{"compound": "Cs2Sc6Te9", "space_group": "P-62m", "system": "(10-10) slab", "method": "ML-r2SCAN+rVV10", "γ_surf [J/m2]": 0.43}